Surrogate-model predictions

Task: estimate the surrogate HSE06 result for the nearest-neighbour configuration of a vacant O site and one Cr atom in an interstitial position in monoclinic ZrO2 in P21/c.
Answer: energy released by the reaction v_O(+2) + Cr_i(+1) → v_O–Cr_i(+3) 0.22 eV